Crystal & Space group & Theory & ρλ product along the best axis [×10⁻¹⁶ Ω m²] \\
\hline
Zn5Au6In & Pm & ML-r2SCAN meta-GGA & 9.9 \\
Ag2Au2Ca7 & Imm2 & ML-r2SCAN meta-GGA & 17.9 \\